Estimated by a model fitted to DFT

At the ML-estimated HSE06 level, a B_Hf-W_Hf pair in m-hafnia shows a complex binding energy (Fermi level at the conduction band minimum, positive means attraction) of -0.38 eV.